Estimates from a network trained on simulations for materials that may not exist (not calculations):

When the junction between Ba0.5Pb0.5Hf0.75Ti0.25O3 and SrSnO3 on a (001) SrTiO3 substrate is calculated with an ML model of a dielectric-dependent hybrid+SOC (remark: this method failed a lab check), the electron barrier from the first layer into the second is -0.26 eV.
We ran ML-r2SCAN+rVV10 on hexagonal NiSb (10-10) with an orthorhombic Rh2S3 (100) overlayer (remark: this method failed a lab check) and found that its work of separation is 1.11 J/m².